Estimated by a model fitted to DFT

Compound; Symmetry; Case; Functional; Remark; Transition level above valence band (-3/-4) [eV]
polar orthorhombic HfO2; No. 29; Al_Hf–Cr_i pair; surrogate HSE06; shallow levels aren't counted; 6.07